Crystal, Symmetry, Theory, Result
CoMg3O4, "I4/mmm, #139", ML-r²SCAN+U and HSE06, electronic dielectric constant 3.47
HOSm, "R-3m, #166", ML-r²SCAN, r2SCAN high-frequency relative permittivity 4.61
Al3C3Lu, "R3m, #160", ML-HSE06, electronic dielectric constant 9.0
F25Hg10K3Ra, "P42212, #94", ML-r²SCAN, r2SCAN high-frequency relative permittivity 2.94
Gd3LaO7, "P-1, #2", ML-HSE06, electronic dielectric constant 3.95
ClCuF, "Pmmn, #59", ML-HSE06, electronic dielectric constant 3.22
SnTe16Zn15, "I-43m, #217", ML-r²SCAN, r2SCAN high-frequency relative permittivity 8.4
CdZnFeOF5, Cmmm, ML-r²SCAN, r2SCAN high-frequency relative permittivity 2.99